# Neural-network predictions for known or invented materials (not calculations)

* Ra2ZrVN6 (space group #14): ML-r2SCAN+U conduction-band effective mass 1.49 m0
* Sr4Nb2O9 (space group #1): ML-r²SCAN conduction-band effective mass 2.33 m0
* K2HfBr5Cl (space group I4mm): ML-r2SCAN+rVV10 conduction-band effective mass 1.36 m0
* SrHgPd2F12 (space group #148): ML-r²SCAN conduction-band effective mass 5.5 m0
* C8H16FePd4Li2O4S2 (space group #14): ML-r2SCAN+rVV10 conduction-band effective mass 3.6 m0
* Ga4Al2O9 (space group #185), carriers: electrons: ML-HSE06 with spin-orbit coupling where it matters, over all directions conduction-band effective mass 0.33 m0
* MoF4 (space group P21/c): ML-r2SCAN+U+rVV10 conduction-band effective mass 13.4 m0
* half-Heusler HfNiPb: ML-r²SCAN conduction-band effective mass 0.58 m0
* Ca3CeYS6 (space group #167): ML-r2SCAN+rVV10 conduction-band effective mass 3.0 m0
* GaAlSb2 (space group P-4m2): ML-r2SCAN+rVV10 conduction-band effective mass 0.144 m0
* SmWN3 (space group #33): ML-r²SCAN conduction-band effective mass 0.75 m0
* Ca4Bi2O9 (space group #155): ML-r²SCAN conduction-band effective mass 0.57 m0
* Ba9Mn9Cr2Ga4O33 (space group #2): ML-r2SCAN+U conduction-band effective mass 4.1 m0
* Cs2NaI3 (space group #71): ML-r2SCAN+rVV10 conduction-band effective mass 0.35 m0
* C7H3BrFNO3 (space group #4): ML-r2SCAN+rVV10 conduction-band effective mass 7.1 m0
* SrPtO3 (space group #221): ML-r²SCAN conduction-band effective mass 0.53 m0
* C8H8CdN4S2 (space group #15): ML-r2SCAN+rVV10 conduction-band effective mass 3.9 m0
* Ge14H15AtO2S (space group #2): ML-r2SCAN+rVV10 conduction-band effective mass 0.90 m0
* AlH2SI3 (space group #4): ML-r2SCAN+rVV10 conduction-band effective mass 0.95 m0
* Cu2In2S5 (space group #33): ML-r²SCAN conduction-band effective mass 0.255 m0
* AlC3N5 (space group Pmmn): ML-r2SCAN+rVV10 conduction-band effective mass 0.86 m0
* SrSm2Se4 (space group #62): ML-r2SCAN+rVV10 conduction-band effective mass 0.52 m0
* Fr3PaTe4 (space group Cmmm): ML-r2SCAN+rVV10 conduction-band effective mass 7.4 m0
* Cs2LiPaSe4 (space group #10): ML-r2SCAN+rVV10 conduction-band effective mass 8.0 m0
* TlGeI3 (space group Pnma): ML-r2SCAN+rVV10 conduction-band effective mass 0.40 m0
* Ga2GeCl8 (space group P-1): ML-r2SCAN+rVV10 conduction-band effective mass 1.50 m0
* Pb10O4(HO3)3I3 (space group Cc): ML-r²SCAN conduction-band effective mass 0.96 m0
* PbReO4F (space group #12): ML-r2SCAN+rVV10 conduction-band effective mass 2.40 m0
* CrAgSb3S4Br5 (space group #173): ML-r2SCAN+rVV10 conduction-band effective mass 4.7 m0
* BaAlSiH (space group #156): ML-r²SCAN conduction-band effective mass 0.38 m0
* AgCeMoO6 (space group #5): ML-r²SCAN conduction-band effective mass 5.4 m0
* Cs3Ca2V3CdO12 (space group #11): ML-r²SCAN conduction-band effective mass 8.7 m0